A fitted model's guesses.

[ML-HSE06 + SOC] In0.25Ga0.75As0.75Sb0.25/In0.3125Ga0.6875As0.8125P0.1875 heterostructure on InP(001) (remark: this method failed a lab check): valence band offset (first layer relative to the second layer) = 0.22 eV
[ML-HSE06 + SOC] AlSb/GaAsSb (Sb fraction 0.5625) heterostructure on InP(001) (remark: this method failed a lab check): valence band offset (first layer relative to the second layer) = -0.04 eV